# Estimates from a network trained on simulations for known or invented materials (not calculations)

RbBiUS3 [#63] was studied in ML-r2SCAN+rVV10, where its spin polarisation at the Fermi level equals 91 %.